Estimated by a model fitted to DFT

ML-estimated HSE06 predicts that the Re_Al-Si_O pair in alpha-Al2O3 (R-3c) (remark: shallow levels aren't counted) has a transition level above valence band (+4/+2) of 1.97 eV.